Formula  Symmetry  Case  Functional  Remark  (0/-1) acceptor level above the valence band [eV]
silicon disulfide (SiS2)  Ibam  N incorporated on the S sublattice  ML-HSE  further charges may be stable  1.37
Ga3AlP4  P-43m  Be on Al's site  ML-HSE  further charges may be stable  0.04
aluminum nitride (AlN)  P6_3mc  Ti incorporated on the Al sublattice  ML-r²SCAN with HSE06 band edges  further charges may be stable  5.07
K2SmGa3O7  I-42d  Ga vacancy  ML-HSE  further charges may be stable; 4f levels left out  1.99
GeS2  P21/c  F on S's site  ML-HSE  further charges may be stable  2.10
SI2O6  C2/c  N on O's site  ML-DD-RSH-CAM  further charges may be stable  1.86
CaAgSb  Pnma  Sn incorporated on the Sb sublattice  ML-r²SCAN with HSE06 band edges  further charges may be stable  0.00
HfPbS3  R-3  Pb on Hf's site  ML-HSE  further charges may be stable  0.34
Cu2MoO4  Fddd  Nd incorporated on the Mo sublattice  ML-r²SCAN with HSE06 band edges  further charges may be stable; 4f levels left out  0.75
CuMg2InS4  I-42m  Ni on Mg's site  ML-r²SCAN with HSE06 band edges  further charges may be stable  2.07
ordered Zn0.75Hg0.25S  P-43m  antisite S on the Hg sublattice  ML-r²SCAN with HSE06 band edges  further charges may be stable  1.73
silver orthosilicate (Ag4SiO4)  P4_2/n  N incorporated on the O sublattice  ML-DD-RSH-CAM  further charges may be stable  1.64
La2O2Te  I4/mmm  Ga on La's site  ML-r²SCAN with HSE06 band edges  further charges may be stable  1.32
tetragonal magnesium orthotitanate  -  Bi incorporated on the O sublattice  ML-r²SCAN with HSE06 band edges  further charges may be stable  3.76
CdGaPS  R3m  Li incorporated on the Cd sublattice  ML-DD-RSH-CAM  further charges may be stable  0.34
BaSbO2Cl  Cmcm  N incorporated on the Sb sublattice  ML-r²SCAN with HSE06 band edges  further charges may be stable  2.26
Ag2BeGeSe4  I-4  Ge-site vacancy  ML-r²SCAN+rVV10 with HSE06 band edges  further charges may be stable  1.16
Ge5Te6  C2  Al incorporated on the Ge sublattice  ML-r²SCAN+rVV10 with HSE06 band edges  further charges may be stable  0.16
Ag2CdSiTe4  I-4  antisite Ag on the Cd sublattice  ML-r²SCAN+rVV10 with HSE06 band edges  further charges may be stable  0.05
GaAl4Sb5  Imm2  Co on Al's site  ML-r²SCAN+rVV10 with HSE06 band edges  further charges may be stable  0.24
CsAsSe2  Pbca  O incorporated on the As sublattice  ML-r²SCAN+rVV10 with HSE06 band edges  further charges may be stable  0.72
CdSiAsN  Cc  Ga incorporated on the Si sublattice  ML-HSE  further charges may be stable  0.08
Ca2PdO4  Pbam  Mg incorporated on the Ca sublattice  ML-HSE  further charges may be stable  2.22
lanthanum oxide (La2O3)  P-1  C incorporated on the O sublattice  ML-r²SCAN with HSE06 band edges  further charges may be stable  2.94
ordered Mg0.25Cd0.25Zn0.5Se  I-42m  Li incorporated on the Cd sublattice  ML-r²SCAN+rVV10 with HSE06 band edges  further charges may be stable  0.35
ordered Ga0.5Al0.5Sb  I-42d  Fe incorporated on the Ga sublattice  ML-DD-RSH-CAM  further charges may be stable  0.26
zinc metasilicate (ZnSiO3)  C2/c  S incorporated on the O sublattice  ML-r²SCAN with HSE06 band edges  further charges may be stable  5.41
Mg2GeO4  Fd-3m  Ge on Mg's site  ML-HSE  further charges may be stable  5.40
BaSeO4  Pnma  N on O's site  ML-r²SCAN with HSE06 band edges  further charges may be stable  2.98
TiGeO4  I4_1md  antisite Ti on the Ge sublattice  ML-r²SCAN with HSE06 band edges  further charges may be stable  3.09
lead dioxide (PbO2)  Pbcn  Tl incorporated on the Pb sublattice  ML-DD-RSH-CAM  further charges may be stable  0.98
Cu2HgSiTe2Se2  C2  Bi on Se's site  ML-HSE  further charges may be stable  0.40